# A fitted model's guesses for real and hypothetical materials (not first-principles results)

[ML-DFT (r2SCAN)] SnAg3Y4 (space group R-3m): plasmonic quality factor −ε1/ε2 at 633 nm = 0.06
[ML-DFT (r2SCAN)] AuPd7Ge2 (space group I4/mmm): plasmonic quality factor −ε1/ε2 at 633 nm = 0.35
[ML-DFT (r2SCAN)] Yb2Fe3B6 (space group Cmmm): plasmonic quality factor −ε1/ε2 at 633 nm = 0.04
[ML-DFT (r2SCAN)] Ir2YLa2Ca (space group P21/c): plasmonic quality factor −ε1/ε2 at 633 nm = 0.10
[ML-DFT (r2SCAN)] Ga2Mn2Zr (space group P2): plasmonic quality factor −ε1/ε2 at 633 nm = 0.03
[ML-DFT (r2SCAN)] Al3Pd2Rh (space group P-3m1): plasmonic quality factor −ε1/ε2 at 633 nm = 1.03
[ML-DFT (r2SCAN)] ZnInNi2 (space group Amm2): plasmonic quality factor −ε1/ε2 at 633 nm = 0.42
[ML-DFT (r2SCAN)] IrNi2Sc8 (space group C2/m): plasmonic quality factor −ε1/ε2 at 633 nm = 0.01
[ML-DFT (r2SCAN)] Ca3Ni6Ge5W3 (space group F-43m): plasmonic quality factor −ε1/ε2 at 633 nm = 0.01
[ML-DFT (r2SCAN)] Cr4Mo3V2 (space group P-3m1): plasmonic quality factor −ε1/ε2 at 633 nm = 0.00
[ML-DFT (r2SCAN)] Pd4Sc2Sn3 (space group P-1): plasmonic quality factor −ε1/ε2 at 633 nm = 0.09
[ML-DFT (r2SCAN)] Y4IrSi3 (space group Pmm2): plasmonic quality factor −ε1/ε2 at 633 nm = 0.05
[ML-DFT (r2SCAN)] AlNiBa (space group Pnma): plasmonic quality factor −ε1/ε2 at 633 nm = 0.16
[ML-DFT (r2SCAN)] Pd2Co3W (space group Cmmm): plasmonic quality factor −ε1/ε2 at 633 nm = 0.08
[ML-DFT (r2SCAN)] GaAg3Ca4 (space group P4/mbm): plasmonic quality factor −ε1/ε2 at 633 nm = 1.32
[ML-DFT (r2SCAN)] Al2NiPtY (space group P-1): plasmonic quality factor −ε1/ε2 at 633 nm = 0.47
[ML-DFT (r2SCAN)] CAuSn (space group P63mc): plasmonic quality factor −ε1/ε2 at 633 nm = 0.11
[ML-DFT (r2SCAN)] TiPdAgIn (space group F-43m): plasmonic quality factor −ε1/ε2 at 633 nm = 0.03
[ML-r²SCAN+rVV10] ZrDy3Sb5 (space group Fm-3m): plasmonic quality factor −ε1/ε2 at 633 nm = 0.01
[ML-DFT (r2SCAN)] SrO2Ga6 (space group P4/mmm): plasmonic quality factor −ε1/ε2 at 633 nm = 0.38
[ML-DFT (r2SCAN)] Pd2SrSb2 (space group P4/nmm): plasmonic quality factor −ε1/ε2 at 633 nm = 0.96
[ML-DFT (r2SCAN)] Pd9Os2Ir18Cu6Nb (space group P4/mmm): plasmonic quality factor −ε1/ε2 at 633 nm = 0.73
[ML-DFT (r2SCAN)] In18Ta2Zn3 (space group Cmmm): plasmonic quality factor −ε1/ε2 at 633 nm = 0.57
[ML-DFT (r2SCAN)] Al5Ga2Ag (space group I4/mmm): plasmonic quality factor −ε1/ε2 at 633 nm = 1.70